Machine-learning estimates, not calculations

ML-HSE06 predicts that a complex of substitutional Ag on the Hf sublattice and Ta substituting for Hf in polar orthorhombic HfO2 (remark: shallow levels aren't counted) has a distance of the -4/-5 level below the conduction band of 0.4 eV.

ML-estimated HSE06 predicts that a single K interstitial as a nearest neighbour of the H interstitial in α-quartz SiO2 (remark: shallow levels aren't counted) has a E(+2/0) − E_VBM of 3.71 eV.

estimated HSE06 gives the nearest-neighbour pair of the Na_i defect and Hf substituting for Zr in m-ZrO2 (remark: shallow levels aren't counted) a +1/-1 charge-state transition energy above the VBM of 5.1 eV.

ML-HSE06 predicts that Ga at a C site next to interstitial N in 4H-SiC has a binding energy (Fermi level at the conduction band's bottom) of -0.52 eV.